Surrogate-model predictions for possibly hypothetical materials (not calculations)

BaAu2GeSe3S in P1
functional: ML-r2SCAN+rVV10
lattice contribution to the thermal conductivity at 300 K (directional average, single isotope per element, r2SCAN + BTE): 0.90 W/m-K

monoclinic V<sub>7</sub>W<sub>2</sub>Nb<sub>2</sub> in C2/m, (10-1) facet
functional: ML-r2SCAN meta-GGA
surface energy γ: 2.79 J/m²